Surrogate-model predictions

According to ML-estimated r²SCAN+rVV10, B2 HoHg(111) grown on tetragonal Mn$_3$Ga(001) has a work of separation of 2.5 J/m2.

According to ML-estimated r²SCAN+rVV10, cubic LaTe(100) grown on tetragonal Nb$_5$Si$_3$(110) has a work of separation of 2 J/m2.

According to ML-estimated r²SCAN+rVV10, cubic YMg(100) grown on cubic ZrRu(100) has a work of separation of 4.2 J/m2.

At the ML-estimated r²SCAN+rVV10 level, Im-3m V(100) on R32 Ni3S2(21-31) shows a work of separation of 4.2 J/m2.

According to ML-estimated r²SCAN+rVV10, rhombohedral NaN$_3$(11$\bar{2}$0) grown on cubic AlP(110) has a work of separation of 0.7 J/m2.

According to ML-estimated r²SCAN+rVV10, tetragonal Ga$_2$Te$_5$(101) grown on tetragonal InGaSb$_2$(100) [zincblende (110)] has a work of separation of 0.5 J/m2.

At the ML-estimated r²SCAN+rVV10 level, P4/mmm MnAl(001) on P-4m2 Ga2AsP(100) [zincblende (110)] (remark: this method failed a lab check: work of separation) shows a work of separation of 2.4 J/m2.

According to ML-estimated r²SCAN+rVV10, tetragonal CuAu(101) grown on trigonal MgCl$_2$(0001) (remark: this method failed a lab check: work of separation) has a work of separation of 0.3 J/m2.

At the ML-estimated r²SCAN+rVV10 level, cubic PtP$_2$(110) grown on orthorhombic BaMgF$_4$(010) shows a work of separation of 0.5 J/m2.

At the ML-estimated r²SCAN+rVV10 level, β-Co(111) grown on NaCl-type PaN(111) shows a work of separation of 5.1 J/m2.

At the ML-estimated r²SCAN+rVV10 level, R-3m Bi(0001) on Pm-3m LaMg(110) shows a work of separation of 1.2 J/m2.

At the ML-estimated r²SCAN+rVV10 level, I4/mcm Zr2Ni(110) on Fm-3m TaC(100) shows a work of separation of 3.1 J/m2.

At the ML-estimated r²SCAN+rVV10 level, antifluorite Ir$_2$P(111) grown on orthorhombic Ca$_2$Sn(001) (remark: this method failed a lab check: work of separation) shows a work of separation of 2.5 J/m2.

At the ML-estimated r²SCAN+rVV10 level, R-3c TeO3(11-20) on I41/amd TaBO4(110) shows a work of separation of 1.6 J/m2.

At the ML-estimated r²SCAN+rVV10 level, Sc(0001) bonded to Ti-terminated CaTiO$_3$(010) (orthorhombic perovskite structure) (remark: this method failed a lab check: a work of adhesion's change between two substrates) shows a work of separation of 2.9 J/m2.

At the ML-estimated r²SCAN+rVV10 level, Pna21 CdP2(100) on P-4m2 Ga2AsP(100) [zincblende (110)] shows a work of separation of 1 J/m2.